compound; symmetry; theory; estimated bandgap energy [eV]
PbTa₇O₁₉; C2; ML-r²SCAN; 1.04
monoclinic Rb₂KYF₆; -; ML-r²SCAN; 7.36